Machine-learning estimates, not calculations

PdAs₂(100)/Mo(110) interface; ML-predicted r2SCAN+rVV10; work of separation: 3.45 J/m²
hexagonal Co(10-10)/MgV₂O₆(001) interface; ML-predicted r2SCAN+rVV10 (remark: this method failed a lab check: work of separation); work of separation: 1.39 J/m²